Estimated by a model fitted to DFT

Compound & Case & Method & Remark & Result \\
\hline
α-quartz SiO2 & complex of Na on the Si site and an O atom at an interstitial site & ML-estimated HSE06 & - & binding energy (attraction positive) for Na_Si(0) + O_i(0) → Na_Si–O_i(0) 3.17 eV \\
monoclinic HfO2 & nearest-neighbor pair of a vacancy on the O site and Re replacing a Hf atom & surrogate HSE06 & - & binding energy (positive if they attract) (Re_Hf(-2) + v_O(0) → Re_Hf–v_O(-2)) 1.51 eV \\
α-Al2O3 & Mn_Al-Si_Al pair & ML-estimated HSE06 & shallow levels aren't counted & thermodynamic +1/0 level above the valence band 3 eV \\
silicon & complex of Mn at an interstitial site and an interstitial Si atom at nearest-neighbour separation & ML-predicted HSE06 & - & neutral complex dissociation energy 2.36 eV \\